These notes report only estimates from a machine-learned model of what the named methods would give, not calculations or measurements. Some random noise has been added.

The binding energy of the complex for neutral pair from neutral constituents (positive if bound) that surrogate HSE06 assigns to a W substitutional on Ge adjacent to a S substitutional on Si in zinc-blende Si0.5Ge0.5 (ordered mixed crystal) is 2.23 eV.
Q: What is the surrogate HSE06 binding energy (positive if they attract) (between neutral defects) for a vanadium dopant on an Y site adjacent to an Al dopant on an Y site in C-type Y2O3? A: 1.22 eV.
In this work, the segregation energy (negative when the best interface site is more stable than a site inside the semiconductor) for one gallium atom in place of a host Ge atom in the interfacial region of ScSi (CrB type)/Ge(100) (remark: an idealized interface) at the surrogate r2SCAN level is -0.38 eV.
Property: binding energy of the complex for neutral defects (isolated defects minus complex); system: a F vacancy defect neighboring a vanadium interstitial in CaF$_2$ (calcium fluoride) (Fm$\bar{3}$m, No. 225); surrogate HSE06 value: 0.8 eV.
Within surrogate r2SCAN, the best-site segregation energy for an interstitial chromium atom at the boundary between Si(111) and a film of Hf3Si2 (U3Si2 type) (remark: an idealized interface) comes to about -1.82 eV.
According to surrogate r2SCAN+rVV10, the work of separation (relaxed, with the impurity staying on whichever surface gives the lower energy) for the W(110)/Pd2Si(11-21) junction incorporating titanium at a dose of 1.3e15 cm^-2 (remark: this method has passed no lab check, and failed one on pairs that react) equals about 4.16 J/m².
The best-site segregation energy (interface minus semiconductor interior) obtained with surrogate r2SCAN for substitutional phosphorus at the interface between Li and SiGe(110) (remark: an idealized interface) is -1.7 eV.
Here the neutral-pair binding energy (positive when the pair is more stable than its separate neutral parts) for the first-neighbour pair formed by hydrogen on the S sublattice and the zinc adatom in WS2 monolayer is given by surrogate HSE06 as about 1.7 eV.
Surrogate r2SCAN | a film of Mo(110) on VB(101) with an amount of chromium equivalent to 0.15 ML at the interface (remark: not checked against measurements) | work of separation (relaxed separated slabs minus the joined interface, per unit area, with the impurity on its preferred side) | 4.5 J/m²
